Estimates, from a fitted model

Columns: ML-estimated bandgap [eV]; ML-estimated room-temperature thermal conductivity [W/(m K)]; ML-estimated ε_0; ML-estimated enthalpy of formation [eV/atom]; ML-estimated volume per atom [Å³]
Si4Sb4Rh0.85K0.15: 0.88 3.65 25 -0.17 23.4
SbPdTeO6 (P-31c): 1.83 7.6 11 -1.17 12.53
gallium gold nitride Ga0.8Au0.2N: 1.82 12.8 13 -0.35 12.00
silver gallium sulfide Ag3GaS3: 1.90 0.343 12 -0.40 20.7
RbH3Na2Se3: 3.42 1.24 6.8 -0.74 23.5
gallium calcium chloride Ga2CaCl8: 5.85 0.94 5.1 -1.76 28.3
C0.3N0.7: 3.89 8.8 3.8 0.53 12.53
NiScGeS2F13: 4.60 1.34 4.6 -2.44 14.71
lithium zinc iron iodide LiZn0.1Fe0.9I4: 2.58 0.94 7.3 -0.70 33.9
BiLaTeSO: 0.38 1.16 62 -1.76 25.1
Ag0.344Cu1.376Ba1.16Ge0.99S4 (I-4): 2.47 0.70 10 -1.05 22.7
K2TiCuSe3.6O0.4: 1.59 0.80 10 -1.23 26.6
potassium sodium fluoride K0.8Na0.2F: 10.34 3.62 5.7 -2.95 17.69
BiI0.85Br0.15O: 1.70 0.85 39 -1.01 24.0
RbGd4LuS8: 2.28 1.17 16 -2.26 24.9
SmCsGeS4: 3.21 0.95 11 -1.51 27.8
KYTe2: 2.44 2.20 11 -1.61 35.0
magnesium gallium oxide Mg0.06Ga1.94O3: 5.07 9.9 11 -2.29 10.46
AgSbO2 (Fm-3m): 2.52 1.31 14 -0.99 16.00
Ho0.1Te3Dy3.9S4: 1.34 1.55 16 -1.91 26.8
aluminum indium gallium sulfide AlIn2.8Ga0.2S6: 2.65 1.18 12 -0.93 22.9
cadmium bismuth oxide Cd0.95Bi0.05O (Fm-3m): 2.54 4.34 20 -1.31 13.30
chromium bismuth selenide Cr1.862Bi0.098Se3: 0.65 2.14 17 -0.68 20.0
AlI2.8Cl0.2: 4.01 0.82 4.9 -0.86 41.5
HoH2NO5: 4.65 1.48 8 -1.55 9.89
Sr4GaBi6I5O27: 3.17 0.75 22 -1.43 16.09
Ag3SBr0.99Pt0.01: 1.01 0.320 15 -0.24 21.9
samarium magnesium manganese oxide Sm2MgMnO6 (P21/c): 2.39 2.72 19 -3.19 11.31
Cs0.7Tl0.3Cu2Br3: 3.21 0.269 7.1 -0.92 29.0
PdPtSe2O10: 1.93 5.4 6.8 -0.63 13.83
Cs5Ti5.3AgSn0.7Se27: 1.14 0.54 15 -0.89 29.4
strontium iron oxide Sr0.93Fe0.07O: 3.48 3.00 15 -2.94 16.88